Estimated by a model fitted to DFT

We ran ML-predicted r2SCAN+rVV10 on La(111) on Si3N4(10−10) (α-silicon nitride structure) (remark: this method failed its lab check) and found that its work of separation is 3.4 J/m². We ran ML-predicted r2SCAN+rVV10 on I-42d CuAlTe2(001) on I-42d CdSiAs2(101) and found that its work of separation is 0.68 J/m². When Ir(111) on GaN(11−20) is calculated with ML-predicted r2SCAN+rVV10 (remark: this method failed its lab check), the work of separation is 2.23 J/m². We ran ML-predicted r2SCAN+rVV10 on a tetragonal PtS(110)/4H SiC(10-10) junction and found that its work of separation is 2.63 J/m². When a cubic Fe(110)/cubic BP(100) junction is calculated with ML-predicted r2SCAN+rVV10 (remark: this method failed a lab check: work of separation), the work of separation is 3.8 J/m². When a tetragonal SrGa4(101)/orthorhombic GeSe(100) junction is calculated with ML-predicted r2SCAN+rVV10 (remark: this method failed a lab check: work of separation), the work of separation is 0.83 J/m². When a cubic Nb3Sn(100)/WC-type MoP(10-10) junction is calculated with ML-predicted r2SCAN+rVV10, the work of separation is 3.44 J/m². We ran ML-predicted r2SCAN+rVV10 on a β-Mo2N(001)/orthorhombic TlI(001) junction (remark: this method failed a lab check: work of separation) and found that its work of separation is 0.95 J/m². We ran ML-predicted r2SCAN+rVV10 on a trigonal PtSe2(0001)/rhombohedral As(0001) junction and found that its work of separation is 0.46 J/m². We ran ML-predicted r2SCAN+rVV10 on a hexagonal Mg(10-10)/β-NaN3(11-20) junction (remark: this method failed a lab check: work of separation) and found that its work of separation is 0.49 J/m². When P63/m Nb3Se4(10-10) on P4/mbm Hf3Si2(110) is calculated with ML-predicted r2SCAN+rVV10, the work of separation is 2.45 J/m². When a tetragonal PaAs2(001)/tetragonal TiAl3(001) junction is calculated with ML-predicted r2SCAN+rVV10, the work of separation is 2.66 J/m². When CuZn(110) on TaSi2(0001) is calculated with ML-predicted r2SCAN+rVV10 (remark: this method has passed no lab check, and failed one on pairs that react), the work of separation is 3.13 J/m². When a rhombohedral MoB2(10-11)/rhombohedral Cs2O(0001) junction is calculated with ML-predicted r2SCAN+rVV10 (remark: this method failed a lab check: work of separation), the work of separation is 0.66 J/m². We ran ML-predicted r2SCAN+rVV10 on a cubic LaRu2(100)/MoSi2-type TaNi2(110) junction and found that its work of separation is 3.63 J/m². We ran ML-predicted r2SCAN+rVV10 on a cubic NbC(100)/cubic Ge(100) junction (remark: this method failed a lab check: work of separation) and found that its work of separation is 1.32 J/m².